Approximate values from a learned model for possibly hypothetical materials (not simulated directly).

ML-r²SCAN gives the Ba-Nb-Zn-Ga compound Ba₄Nb₃ZnGa₈ (No. 51) a lowest bare plasma energy over all polarisations of 1.42 eV.
ML-r2SCAN+U predicts that PbMnF6 (R-3) has an effective mass of holes in the c direction of 1.75 m_0.
ML-r²SCAN predicts that the Hf-Ni-Ga compound Hf₃Ni₈Ga (No. 160) has a cell volume per atom of 13.0 Å³/atom.
ML-r²SCAN gives Mg2Sn (Pnma) an imaginary part of the interband dielectric function at 0.5 eV of 5.9.
ML-r2SCAN + SOC predicts that NaAg5I6 (P3121) has a SOC-corrected r2SCAN band gap of 1.93 eV.
ML-r²SCAN predicts that the Sr-Ag compound Sr₂₀Ag₃₃ (No. 71) has an intensity reflection coefficient at 550 nm of 65.9 %.
ML-r²SCAN gives the Ba-Ir-In compound BaIrIn (No. 14) an elastic constant C12 of 37 GPa.
ML-r2SCAN shifted to the HSE06 gap predicts that Sc₂Cr₂Se₃S₃ (No. 156) has a static refractive index n(0) of 3.00.
ML-r2SCAN+rVV10 with HSE06 band edges gives AlInAs₂(100) [zincblende (110)] on top of Bi₂GeO₅(110), coincidence cell 2 a conduction-band offset (AlInAs₂ minus Bi₂GeO₅) of 0.28 eV.
ML-r2SCAN with HSE06 band edges predicts that Si vacancy in Ag2HgSiS4 (I-4) (in the growth that favours it most) (remark: further charges may be stable) has a formation energy at the VBM for charge state +2 of 0.32 eV.
ML-r²SCAN gives SrLaAl4Pt2 (Amm2) a vl of 4.26 km/s.
ML-r²SCAN gives AgMoF5 (C2/c) an elastic constant C44 of 8.4 GPa.
ML-r2SCAN+rVV10 gives thallium uranium plutonium sulfide (Tl₄UPu₃S₈) (No. 166) an imaginary part of the interband dielectric function at 1 eV of 3.19.
ML-r²SCAN gives the Fe-Rh-Ga compound FeRh₄Ga₅ (No. 123) a bare intraband plasma frequency ħω_p of 3.68 eV.
ML-HSE predicts that Ca2ZrGeTe3O3 (P1) has a refraction index of 2.63.
ML-r2SCAN+rVV10 and r2SCAN predicts that LiTl₁₂S₂I₉ (No. 128) has a polaron mass for electrons of 0.41 m_0.
ML-r²SCAN gives lutetium ruthenium boride (LuRu₃B₂) (No. 71) an imaginary part of the interband dielectric function at 3 eV of 14.8.
ML-r²SCAN gives the Zr-Nb-In-Rh compound Zr₂NbIn₃Rh₆ (No. 149) a Debye temperature of 291 K.
ML-r²SCAN predicts that the Mg-Ga-Be compound Mg₂GaBe (No. 38) has an imaginary part of the interband dielectric function at 1.25 eV of 25.9.
ML-r2SCAN+rVV10 gives Sr₂Hf₁₂MnSnTe₃₂ (No. 156) a cell volume per atom of 32.8 Å³/atom.
ML-r2SCAN+rVV10 predicts that barium silver telluride (BaAgTe₅) (No. 15) has a ρλ of 36.4 ×10⁻¹⁶ Ω m².
ML-r2SCAN+U predicts that NiSn2O6 (C2/m) has an energy gain of the FM state over the most stable alternative spin configuration of -5 meV per magnetic atom.
ML-r2SCAN+U predicts that YScFe₂W₂O₁₂ (No. 21) (at 300 K) has a median relaxation time of heat-carrying phonons of 7.8 ps.
ML-r2SCAN+rVV10 with HSE06 band edges gives CaSc₂O₄(001) on top of SnO₂(100), coincidence cell 2 a conduction-band offset (CaSc₂O₄ minus SnO₂) of 3.38 eV.
ML-r²SCAN predicts that CeFe4Sb9Si6 (P42/nmc) has a root-mean-square Fermi velocity of 2.15 ×10⁵ m/s.
ML-r²SCAN gives the Nb-Fe-Co-Ga compound NbFeCoGa (No. 216) an elastic constant C11 of 279 GPa.
ML-r²SCAN predicts that strontium silver aluminum silicide (Sr₂Ag₆AlSi) (No. 166) has an imaginary part of the relative permittivity at 633 nm of 12.0.
ML-r²SCAN gives the Sr-Al-Ga-Pd compound Sr₄Al₁₉Ga₅Pd₂ (No. 12) a g(EF) of 0.266 per eV per atom.
ML-r²SCAN gives a neutral Ca vacancy in Ca2CrN3 (P-1) (Ca-rich) an unrelaxed defect formation energy of 5.3 eV.
ML-r2SCAN shifted to the HSE06 gap predicts that scandium fluoride (ScF₃) (No. 62) has an optical absorption coefficient for vertical transitions at a wavelength of 589 nm of 0.0 per μm.
ML-HSE06 + SOC predicts that ZnO/In0.25Al0.75N on GaN(0001) has an estimated bandgap of In₀.₂₅Al₀.₇₅N of 3.28 eV.
ML-r2SCAN+U and HSE06 gives Mg4Cd2O12F3 (C2/c) a frequency of the strongest IR mode of 463 cm^-1.